Predictions of a model fitted to DFT:

crystal & symmetry & system & functional & remark & result \\
\hline
monoclinic KVP$_2$O$_7$ & P2$_1$/c, no. 14 & Va$_\text{O}^{0}$ defect, O-rich chemical potentials & ML-DFT (r2SCAN) & - & ΔE$_f$ 4.50 eV \\
monoclinic potassium tin tungsten oxide (K$_2$SnW$_3$O$_{12}$) & C2, no. 5 & - & ML-hybrid DFT (HSE06) & - & predicted band gap 4.49 eV \\
trigonal tin niobium oxide (Sn$_4$Nb$_2$O$_9$) & P-3c1, no. 165 & - & ML-r2SCAN+U & without LO-TO splitting & maximum zone-center phonon frequency (no LO-TO splitting) 776 cm^-1 \\
interface of KSb$_{0.25}$Ta$_{0.75}$O$_3$ with SrZrO$_3$, pseudomorphic on SrTiO$_3$(001) & - & - & an ML model of a dielectric-dependent hybrid with spin–orbit coupling & this method failed a lab check & valence band discontinuity ΔE$_v$ (positive if higher in KTa$_{0.75}$Sb$_{0.25}$O$_3$) -0.13 eV \\
monoclinic zirconium titanium copper antimonide (ZrTiCu$_2$Sb$_4$) & P2$_1$/m, no. 11 & - & ML-PBEsol with spin–orbit coupling & - & electron-phonon resistivity at 300 K 39.5 μΩ·cm \\
hexagonal HfMg$_4$Al$_6$SiB$_6$ & P6/mmm, no. 191 & - & ML-DFT (r2SCAN) & - & electron-phonon resistivity at 300 K 14.6 μΩ·cm \\
rhombohedral cadmium platinum sulfide (CdPtS$_3$) & R-3, no. 148 & (0001) surface plane & ML-DFT (r2SCAN) & - & ionization potential (IP) 5.99 eV \\
GdHf3Ta2V2C8 & P4/mmm & - & ML-DFT (r2SCAN) & - & predicted band gap 0.00 eV \\